Gd10Y3Sc3O18 (gadolinium yttrium scandium oxide) in Cm, #8 was studied in ML-r²SCAN, where its bulk modulus K equals 138 GPa. A (100) slab of LaVO4 (lanthanum vanadate) in I41/amd, #141 was studied in ML-r²SCAN, where its ionization potential equals 7.26 eV. SrMgCo(PO4)2 in P-1 was studied in ML-r2SCAN+U, where its formation enthalpy equals -2.75 eV atom⁻¹. Within ML-r2SCAN+rVV10 with HSE06 band edges, a TaB2(10-11)/SrMg2Bi2(10-11) stack, lattice match 3 (remark: this method failed a lab check) is found to have an n-SBH of 0.63 eV. a Ca(110)/NaScO2(10-14) stack was studied in ML-r2SCAN+rVV10 with HSE06 band edges (remark: this method failed a lab check), where its n-SBH equals 1.03 eV. Within ML-r²SCAN, a (10-13) slab of La-Fe-In compound LaFe2In in P63/mmc, #194 is found to have a hydrogen adsorption energy calculated with the r²SCAN functional of -0.80 eV. Within ML-HSE06, the (10-11) surface of AgCu3O2 in R-3m (from the bulk band edges) is found to have an ionization potential of 5.84 eV. Within an ML model of the study of adsorption in HSE06 (starting from r2SCAN's structures), a (110) slab of Ti6BAl in Pm-3, #200 is found to have a ΔE_ads(NH3) at the HSE06 level of -1.27 eV.